rhombohedral Sb2Te3(0001) with a perovskite LaLuO3(100) overlayer by ML-r2SCAN+rVV10 with HSE06 band edges → valence band offset ΔEv (positive if lower in the substrate) -1.9 eV
monoclinic ZnWO4(110) with an orthorhombic RuSb2(010) overlayer, fit 2 by ML-r2SCAN+rVV10 with HSE06 band edges → valence band offset ΔEv (positive if lower in the substrate) 3.1 eV
tetragonal Th2N2Te(102) with a fluorite CaF2(110) overlayer by ML-r2SCAN+rVV10 with HSE06 band edges → valence band offset ΔEv (positive if lower in the substrate) -6.2 eV
hexagonal Na3P(0001) with a monoclinic SrBi2O4(100) overlayer by ML-r2SCAN+rVV10 with HSE06 band edges → valence band offset ΔEv (positive if lower in the substrate) -2.1 eV
cubic CdTe(111)B with an orthorhombic Si2N2O(110) overlayer by ML-r2SCAN+rVV10 with HSE06 band edges → valence band offset ΔEv (positive if lower in the substrate) -1.4 eV
F-43m InSb(110) on Pmn21 Ag3PS4(100) by ML-r2SCAN+rVV10 with HSE06 band edges → valence band offset ΔEv (positive if lower in the substrate) 1.3 eV
hexagonal CdS(11-20) with a cubic LiCl(100) overlayer by ML-r2SCAN+rVV10 with HSE06 band edges → valence band offset ΔEv (positive if lower in the substrate) -1.5 eV
Pnma Sb2S3(100) on P4/nmm ThOTe(001) by ML-r2SCAN+rVV10 with HSE06 band edges → valence band offset ΔEv (positive if lower in the substrate) -0.4 eV
orthorhombic YAlO3(001) with a cubic ZnS(100) overlayer by ML-r2SCAN+rVV10 with HSE06 band edges → valence band offset ΔEv (positive if lower in the substrate) 2.0 eV
cubic Si(110) with a tetragonal InGaP2(112) [zincblende (110)] overlayer, fit 3 by ML-r2SCAN+rVV10 with HSE06 band edges → valence band offset ΔEv (positive if lower in the substrate) -0.2 eV
tetragonal Ba2CaWO6(110) with a cubic NaF(100) overlayer by ML-r2SCAN+rVV10 with HSE06 band edges → valence band offset ΔEv (positive if lower in the substrate) -2.6 eV
Fm-3m NaCl(100) on R-3m GeSb2Te4(0001) by ML-r2SCAN+rVV10 with HSE06 band edges → valence band offset ΔEv (positive if lower in the substrate) -2.9 eV